Surrogate-model predictions

Task: estimate the estimated HSE result for the Co–vacancy pair (Co_{Si}–V_{Si}) in diamond cubic silicon (Fd-3m) (remark: shallow levels aren't counted).
Answer: E(+/0) - E_VBM 0.08 eV